compound & symmetry & system & functional & remark & result \\
\hline
amorphous Si0.55Ge0.24Al0.21O1.895 & - & - & ML-r2SCAN with HSE06's shift & a learned potential made the glass; this method failed a lab check & estimated optical band gap (Tauc) 5.54 eV \\
Ti3C2Se & P63/mmc & (0001) slab & ML-r2SCAN+rVV10 & - & workfunction 5.15 eV \\
Nd2Si2O7 & C2/m & (010) surface, from the bulk band edges & ML-HSE06 & 4f levels left out & ionization energy 5.83 eV \\
Cs2U2S5 & Cmce & U and S on each other's sites, charge: 0 & ML-r2SCAN & - & antisite pair formation energy (nearby sites) 6.46 eV \\
Y16Hf15GeO56 & R-3m & (01-15) slab & ML-r2SCAN+U & - & E_surf 1.23 J/m2 \\
amorphous Si90Eu10 oxide & - & - & ML-r2SCAN & a learned potential made the glass & E_form -2.92 eV/atom \\
amorphous Ga27Si6Se51S16 & - & - & ML-r2SCAN with HSE06's shift & a learned potential made the glass; this method failed a lab check & estimated optical band gap (Tauc) 1.87 eV \\
amorphous InCaSiOxNy (In:Ca:Si = 87:8:5, O:N = 50:50) & - & - & ML-r2SCAN+rVV10 & a learned potential made the glass & modulus of elasticity 102 GPa \\
amorphous Hf0.73P0.17Si0.1O2.085 & - & - & ML-r2SCAN+rVV10 & a learned potential made the glass & E_form -3.41 eV/atom \\
TaFe2CoS6 & P2/m & - & ML-r2SCAN & - & room-temperature resistivity 132 μΩ cm \\
InAlP2 & R3m & neutral P vacancy, P-rich & ML-r2SCAN+rVV10 & - & formation energy E_f 2.93 eV \\
Mn4ScGa & P3m1 & (0001) surface & ML-r2SCAN & - & E_surf 1.62 J/m2 \\
Y2RuGa2 & C2/m & - & ML-r2SCAN & - & bulk elastic modulus 87 GPa \\
Au3TaS4 & P-43m & - & ML-r2SCAN+rVV10 & - & effective mass of holes 0.61 m₀ \\
amorphous Zr0.6Zn0.4O1.6 & - & - & ML-r2SCAN+rVV10 & a learned potential made the glass & modulus of elasticity 123 GPa \\
I-43d Bi4Ge3O12 (100) on top of I-42d CuGaS2 (101) & - & - & ML-r2SCAN+rVV10 with HSE06 band edges & - & VBO (Bi4Ge3O12 − CuGaS2) -2.13 eV \\